1. CaMgS2 [Pmmn]: ML-r²SCAN bulk modulus 68 GPa
2. tetragonal CuAu (110) on cubic ZrO2 (111): ML-r²SCAN+rVV10 (remark: this method failed a lab check) work of separation 0.88 J/m²
3. NiCoAl [Pnma]: ML-r²SCAN (remark: without LO-TO splitting) top optical phonon 365 cm⁻¹
4. Ba6RuPd2 [Pnnm], (010) face: an ML model of the study of adsorption in HSE06 (starting from r²SCAN+rVV10's structures) adsorption energy of O by HSE06 -1.69 eV